| Crystal | Space group | Theory | Result |
|---|---|---|---|
| LuSc2WRu4 | P4/mmm | ML-r2SCAN | plasma frequency ω$_p$ 4.69 eV |
| Pt3 Rh6 Sn1 | R-3m | ML-r2SCAN, from the Fermi surface | average unscreened plasma frequency 4.71 eV |
| Ag3 Ga1 Sr2 Zn4 | P-4m2 | ML-r2SCAN | plasma frequency ω$_p$ 4.97 eV |
| PtZnSn | F-43m | ML-r2SCAN | plasma frequency ω$_p$ 8.07 eV |
| Er1 Ni1 Pd4 | I4/mmm | ML-r2SCAN | plasma frequency ω$_p$ 3.88 eV |
| Ga1 Ge1 Se1 Y1 | R3m | ML-r2SCAN | plasma frequency ω$_p$ 1.15 eV |
| Cu2 Ga4 Mg2 Sc2 Y3 | Cmm2 | ML-r2SCAN | plasma frequency ω$_p$ 2.51 eV |
| Ir3 Pt2 Re1 | P2/m | ML-r2SCAN | plasma frequency ω$_p$ 5.96 eV |
| As1 Ba2 Pt4 Sb3 | P-4m2 | ML-r2SCAN | plasma frequency ω$_p$ 3.95 eV |
| Cu15 In4 Zn1 | P4/mmm | ML-r2SCAN | plasma frequency ω$_p$ 8.34 eV |
| As1 Co4 Ge3 | R3 | ML-r2SCAN | plasma frequency ω$_p$ 2.47 eV |
| Ta8BiTe | I4mm | ML-r2SCAN+rVV10 | plasma frequency ω$_p$ 3.46 eV |
| NaCo2Ga3 | Cmcm | ML-r2SCAN | plasma frequency ω$_p$ 2.14 eV |
| Al3 Ba2 Ga2 Sr1 | P6$_3$/mmc | ML-r2SCAN | plasma frequency ω$_p$ 2.70 eV |
| As1 Pd6 Sr2 Zn1 | C2/m | ML-r2SCAN | plasma frequency ω$_p$ 2.94 eV |
| As4 Ce2 U1 | Pbam | ML-r2SCAN | plasma frequency ω$_p$ 1.02 eV |
| Ti2AlB2 | P-31m | ML-r2SCAN | plasma frequency ω$_p$ 3.82 eV |
| As1 In1 La4 S2 | P4mm | ML-r2SCAN+rVV10 | plasma frequency ω$_p$ 2.38 eV |
| B1 In1 Nb2 Sc1 | Cmcm | ML-r2SCAN | plasma frequency ω$_p$ 3.37 eV |
| Ge2 Y1 Zn2 | Cmcm | ML-r2SCAN | plasma frequency ω$_p$ 4.99 eV |
| Fe1 Ni4 Si2 | P4$_2$/mnm | ML-r2SCAN | plasma frequency ω$_p$ 3.27 eV |
| SrSn3Sb4 | Pnma | ML-r2SCAN | plasma frequency ω$_p$ 0.61 eV |
| Ac4 In6 La3 Te17 | Fdd2 | ML-r2SCAN+rVV10 | plasma frequency ω$_p$ 1.21 eV |
| SiCoIr2 | Amm2 | ML-r2SCAN | plasma frequency ω$_p$ 3.60 eV |
| NiGaPd2 | Pm | ML-r2SCAN | plasma frequency ω$_p$ 4.23 eV |
| Te5 Th1 | Cmcm | ML-r2SCAN | plasma frequency ω$_p$ 2.50 eV |
| Cu1 Lu1 O1 Sb1 | Cm | ML-r2SCAN | plasma frequency ω$_p$ 3.95 eV |
| BaAuGa2 | R-3m | ML-r2SCAN | plasma frequency ω$_p$ 4.59 eV |
| Bi8 Cr1 Ti7 Zn8 | P4/nmm | ML-r2SCAN | plasma frequency ω$_p$ 2.96 eV |
| Au5 Cd1 Si1 | Cmcm | ML-r2SCAN | plasma frequency ω$_p$ 5.47 eV |
| Ag1 Bi1 Ca1 O4 | I4mm | ML-r2SCAN | plasma frequency ω$_p$ 1.35 eV |
| As1 Co1 Y1 | C2/m | ML-r2SCAN | plasma frequency ω$_p$ 1.88 eV |